Zr2O(PO4)2 in C2/m, (401) surface, from the bulk band edges
functional: ML-HSE06
ionization potential: 8.78 eV

trigonal ZnSbAsO6 in #163, (30-31)-oriented surface, from the bulk band edges
functional: ML-r2SCAN
ionization potential: 8.37 eV

cubic TlBa2TaO6 in #225, (110)-oriented surface, from the bulk band edges
functional: ML-r2SCAN
ionization potential: 6.26 eV

rhombohedral ScSiSe3 in #148, (10-11)-oriented surface, from the bulk band edges
functional: ML-HSE06
ionization potential: 6.34 eV

orthorhombic B6P in #64, (311)-oriented surface, from the bulk band edges
functional: ML-r2SCAN
ionization potential: 6.42 eV

orthorhombic Gd4I3N2F3 in #59, (001)-oriented surface, from the bulk band edges
functional: ML-r2SCAN
ionization potential: 6.25 eV

rhombohedral Cs2NaAlF6 in #166, (01-12)-oriented surface, from the bulk band edges
functional: ML-HSE06
ionization potential: 7.98 eV

triclinic LiVO(PO4), (011)-oriented surface, from the bulk band edges
functional: ML-r²SCAN+U
ionization potential: 6.76 eV

C13H13NOSe in P-1, (001) surface, from the bulk band edges
functional: ML-HSE06
ionization potential: 5.47 eV

Th2S3F2 in Ia-3d, (211) surface, from the bulk band edges
functional: ML-HSE06
ionization potential: 6.59 eV

BrO2F in P212121, (001) surface, from the bulk band edges
functional: ML-r²SCAN+rVV10
ionization potential: 8.75 eV

monoclinic C10H22Cl4Se2Sn in #15, (100)-oriented surface, from the bulk band edges
functional: ML-HSE06
ionization potential: 6.02 eV

Ca2V2CdO8 in Cm, (31-3) surface, from the bulk band edges
functional: ML-HSE06
ionization potential: 8.18 eV

monoclinic NdGaTiO5 in #15, (22-3)-oriented surface, from the bulk band edges
functional: ML-HSE06
remark: 4f levels left out
ionization potential: 7.72 eV

CuZn2AlS4 in I-42m, (100) surface, from the bulk band edges
functional: ML-r2SCAN
ionization potential: 5.88 eV

cubic CaGa2O4 in #227, (110)-oriented surface, from the bulk band edges
functional: ML-r²SCAN+rVV10
ionization potential: 5.93 eV

ZnBeTe2 in I-42d, (001) surface, from the bulk band edges
functional: ML-HSE06
ionization potential: 5.53 eV

orthorhombic CsKPdC2 in #36, (150)-oriented surface, from the bulk band edges
functional: ML-r2SCAN
ionization potential: 2.50 eV

rhombohedral ordered Mg0.2Zn0.8Te0.5Se0.5 in #160, (10-17)-oriented surface, from the bulk band edges
functional: ML-HSE06
ionization potential: 5.59 eV

triclinic CsLu2Mn2P2O11 in #1, (01-1)-oriented surface, from the bulk band edges
functional: ML-r²SCAN+U
ionization potential: 5.31 eV

rhombohedral BaGeF6 in #148, (01-12)-oriented surface, from the bulk band edges
functional: ML-r2SCAN
ionization potential: 9.78 eV

Na2Cr2AsSe6 in C2/m, (100) surface, from the bulk band edges
functional: ML-HSE06
ionization potential: 5.34 eV

tetragonal TeFeO3 in #99, (110)-oriented surface, from the bulk band edges
functional: ML-r2SCAN
ionization potential: 5.10 eV

orthorhombic RuGe2 in #64, (100)-oriented surface, from the bulk band edges
functional: ML-r2SCAN
ionization potential: 4.45 eV

Y2AlN3 in P-3m1, (10-12) surface, from the bulk band edges
functional: ML-r2SCAN
ionization potential: 3.34 eV

PdVO3 in P-1, (100) surface, from the bulk band edges
functional: ML-r²SCAN+U
ionization potential: 5.61 eV

monoclinic InSbSe in #6, (100)-oriented surface, from the bulk band edges
functional: ML-r2SCAN
ionization potential: 5.21 eV

ZnZrNi2Bi2 in I-42d, (101) surface, from the bulk band edges
functional: ML-HSE06
ionization potential: 4.15 eV

tetragonal CuCrZrS4 in #91, (110)-oriented surface, from the bulk band edges
functional: ML-r²SCAN+rVV10
ionization potential: 5.48 eV

trigonal TlB(SO4)2 in #164, (01-14)-oriented surface, from the bulk band edges
functional: ML-r2SCAN
ionization potential: 8.25 eV

Cs2NbF6 in P-3m1, (10-10) surface, from the bulk band edges
functional: ML-r2SCAN
ionization potential: 2.49 eV

monoclinic KCa14Ce8S2O36 in #9, (010)-oriented surface, from the bulk band edges
functional: ML-HSE06
ionization potential: 5.44 eV